Estimates, from a fitted model

For each compound: ML-estimated lattice parameter c [Å]; ML-estimated highest phonon frequency [wavenumbers]; ML-estimated Debye temperature θ_D [kelvins]; ML-estimated polycrystalline bulk modulus [GPa]
Mo0.6W0.4S0.28Se1.72 (P6_3/mmc) = 18.7 406 250 49.2
Sc2Pb2O5 (P41212) = 9.8 676 319 84
SmInCu (P-62m) = 3.88 184 261 74
B5Ce (P6/mmm) = 5.00 1182 680 176
PdAl8C7 (R-3m) = 36.5 874 718 173
HfGe0.0828Ti0.8372Te (P4/nmm) = 9.1 255 244 74
EuSiH3SeO7 (P4_1) = 8.3 2059 394 61
IrPrSb (P-62m) = 5.9 188 228 120
BaGdAl2Si2N5O2 (P63mc) = 10.7 1043 534 142
Zr6Si2Pd (P-62m) = 3.50 307 342 122
Gd0.66Sm0.34Mn2Ge2 (I4/mmm) = 11.8 291 343 92
TmAgS2 (R-3m) = 13.1 285 220 66
Y3Ni4B4O3 (I4/mmm) = 12.0 852 470 169
AlBi2Pd (R3m) = 13.9 255 142 66
CdCo2Sb2(PO4)6 (R-3) = 17.1 1214 457 72
Nd6RuO12 (R-3) = 11.8 680 383 142
AgInSnSe4 (I-4) = 11.5 232 172 29.3
NdRh0.09Sc0.81P (I4/mmm) = 10.6 317 307 80
NaRh2Sb2 (I4/mmm) = 12.4 253 205 51
Hf2Co (I4/mcm) = 5.4 207 211 115
YB2Ni2Mn (I4/mmm) = 4.46 597 525 174
Cu2.1Zn0.728Cd0.312Bi0.53Si0.43Se4 (I-4) = 11.0 382 221 59
Mg5Ga12Si6Mn4Y5 (P4/mmm) = 6.2 358 366 83
AgMnF6 (R-3) = 13.3 599 235 22.6
Zr5Al2.2Si0.8 (P6_3/mcm) = 5.2 405 370 110
Cu3BPO7 (P-6) = 6.3 1436 428 82
Sr0.282Zn0.018La1.25Ba1.45Cu3O6.4 (P4/mmm) = 10.1 589 382 103
Gd2Co14B (P4_2/mnm) = 5.9 448 358 153
ScTe3Al7 (R-3c) = 15.4 382 298 56
MgIn4I6 (P4/mnc) = 11.5 186 125 16.8
HoGaGe (P6/mmm) = 6.4 248 290 80
Sb1.94As0.06Se (P-3m1) = 18.8 194 198 44.0